Estimates for ideal, clean interfaces

* Pm-3m YbPd(111) on P63/mmc LiNbO2(0001): ML-estimated r²SCAN+rVV10 (remark: this method failed a lab check: work of separation) ideal work of separation (W_sep) 1.2 J m⁻²
* monoclinic Al2O3 (100)/Ca3WO6 (001) junction: ML-estimated r²SCAN+rVV10 ideal work of separation (W_sep) 1.5 J m⁻²
* Imma BaAg2(112) on Fd-3m YIr2(110): ML-estimated r²SCAN+rVV10 ideal work of separation (W_sep) 2.5 J m⁻²
* Pm-3m TiIr3(110) on P42/mnm Ti2N(210): ML-estimated r²SCAN+rVV10 ideal work of separation (W_sep) 5 J m⁻²
* As (0001)/Ga2Se3 (010) junction: ML-estimated r²SCAN+rVV10 (remark: this method failed a lab check: work of separation) ideal work of separation (W_sep) 0.3 J m⁻²
* I-4 Zr3Te(110) on Pnma NaMgF3(010): ML-estimated r²SCAN+rVV10 (remark: this method failed a lab check: work of separation) ideal work of separation (W_sep) 1 J m⁻²
* ScPt (110)/LaSe (100) junction: ML-estimated r²SCAN+rVV10 ideal work of separation (W_sep) 1.3 J m⁻²
* LaZn (110)/Nb5Ge3 (110) junction: ML-estimated r²SCAN+rVV10 ideal work of separation (W_sep) 2.9 J m⁻²
* Co2FeSi (110)/Na2PtO2 (001) junction: ML-estimated r²SCAN+rVV10 (remark: this method failed a lab check: work of separation) ideal work of separation (W_sep) 1.1 J m⁻²
* P42/mnm RuO2(101) on P6/mmm FeSn(0001): ML-estimated r²SCAN+rVV10 ideal work of separation (W_sep) 3.5 J m⁻²
* ZnF2 (101)/MgF2 (101) junction: ML-estimated r²SCAN+rVV10 ideal work of separation (W_sep) 1.8 J m⁻²
* I41/amd GdVO4(100) on P-3m1 SnS2(0001): ML-estimated r²SCAN+rVV10 ideal work of separation (W_sep) 0.3 J m⁻²